Estimated by a model fitted to DFT

- TaN(10-10) (P-62m) on a hexagonal Al5C3N(0001) substrate: surrogate r2SCAN+rVV10 (remark: this method failed a lab check: work of separation) work of separation (WoS) 2.8 J/m2